Sr₄ScO₅ [P3̄m1], (101̄2) slab
functional: ML-RPBE
adsorption energy of atomic oxygen at the GGA-RPBE level: -1.47 eV

CrIrSi [Pnma], (0 1 0) slab
functional: an ML model of the study of adsorption in HSE06 (starting from r²SCAN's structures)
DFT-HSE06 adsorption energy of atomic hydrogen: -0.79 eV

CrRuPt₂ [P4/mmm], (1 1 0) slab
functional: ML-RPBE
adsorption energy of atomic nitrogen at the GGA-RPBE level: -0.47 eV

Ni₇Ge₂ [P3̄m1], (011̄2) slab
functional: ML-r2SCAN meta-GGA
meta-GGA (r2SCAN) adsorption energy for *F: -0.58 eV

AlNi₂Cu₄ [I4/mmm], (0 0 1) slab
functional: ML-r2SCAN meta-GGA
meta-GGA (r2SCAN) adsorption energy for *S: -1.82 eV

Ag₈InGa₄ [C2/m], (1 0 1̄) slab
functional: an ML model of the study of adsorption in HSE06 (starting from r²SCAN's structures)
DFT-HSE06 adsorption energy of atomic nitrogen: 1.29 eV

Pr2Re3B6 [C2/c], (40-1) surface
functional: ML-RPBE
adsorption energy of atomic nitrogen at the GGA-RPBE level: -1.44 eV

Cu3Sn [P63/mmc], (10-10) surface
functional: ML-RPBE
energy of adsorption of HCOO (GGA-RPBE): -0.59 eV

KTaMo₂WSe₈ [P2₁2₁2₁], (0 1 1) slab
functional: an ML model of the study of adsorption in HSE06+D4 (starting from r²SCAN+rVV10's structures)
HSE06+D4 adsorption energy of oxygen: -0.18 eV

AgSbS2 [C2/c], (-113) surface
functional: ML-RPBE
adsorption energy of atomic oxygen at the GGA-RPBE level: 1.78 eV

Sc2MgIn [Cmcm], (130) surface
functional: an ML model of the study of adsorption in HSE06 (starting from r²SCAN's structures)
DFT-HSE06 adsorption energy of atomic hydrogen: -1.17 eV

Ge₅Te₃ [P2₁/m], (1 0 0) slab
functional: an ML model of the study of adsorption in HSE06+D4 (starting from r²SCAN's structures)
HSE06+D4 adsorption energy of hydrogen: 0.31 eV

SrMoO₄ [I4₁/a], (0 0 1) slab
functional: an ML model of the study of adsorption in HSE06 (starting from r²SCAN's structures)
ΔE_ads(CO) at the HSE06 level: -0.24 eV

MgRh₂Zn [Fm3̄m], (1 0 0) slab
functional: ML-BEEF-vdW, on RPBE's structures
H adsorption energy (BEEF-vdW): -0.60 eV

LaPtP [P6̄m2], (112̄2) slab
functional: ML-RPBE
adsorption energy of atomic nitrogen at the GGA-RPBE level: -0.27 eV

Fe₂Pt₃Al [Cmmm], (0 1 0) slab
functional: ML-RPBE
energy of adsorption of OH (GGA-RPBE): -0.34 eV